Surrogate-model predictions

At the estimated r2SCAN+rVV10 level, P63mc Ru7B3(11-20) on P63/mmc Lu(0001) shows an ideal work of separation of 4.9 J m⁻².

At the estimated r2SCAN+rVV10 level, C15 YRh2(100) on a hexagonal ScB2(11-20) substrate shows an ideal work of separation of 4.14 J m⁻².

At the estimated r2SCAN+rVV10 level, P63/mcm Hf5Si3(10-10) on P-43m Cu3NbS4(110) (remark: this method failed a lab check: work of separation) shows an ideal work of separation of 2.6 J m⁻².

According to estimated r2SCAN+rVV10, hexagonal NbN(10-10) on an orthorhombic CoB(110) substrate has an ideal work of separation of 2.92 J m⁻².

According to estimated r2SCAN+rVV10, monoclinic Sr2Ru3O10(10-1) on a TiO2(112) [I41/amd] substrate (remark: this method failed a lab check: work of separation) has an ideal work of separation of 1.19 J m⁻².

At the estimated r2SCAN+rVV10 level, cubic LaNi2(100) on a tetragonal Nb5Se4(100) substrate shows an ideal work of separation of 1.45 J m⁻².

According to estimated r2SCAN+rVV10, fcc Cu(111) on a fcc Pt(100) substrate has an ideal work of separation of 4.15 J m⁻².

According to estimated r2SCAN+rVV10, a Pb(111) coating on lithiophosphate-structured Li3PO4(010) (remark: this method failed a lab check: a work of adhesion's change between two substrates) has an ideal work of separation of 0.35 J m⁻².

According to estimated r2SCAN+rVV10, rock-salt PaAs(100) on a SiC(110) [F-43m] substrate (remark: this method failed a lab check: work of separation) has an ideal work of separation of 1.98 J m⁻².

According to estimated r2SCAN+rVV10, 1T'-MoTe2(001) on a cubic LaPb3(111) substrate has an ideal work of separation of 0.61 J m⁻².

According to estimated r2SCAN+rVV10, orthorhombic ZrSi(010) on a C15 LuIr2(111) substrate has an ideal work of separation of 4.23 J m⁻².

According to estimated r2SCAN+rVV10, hexagonal WN(0001) on an orthorhombic TiSi(001) substrate has an ideal work of separation of 5.43 J m⁻².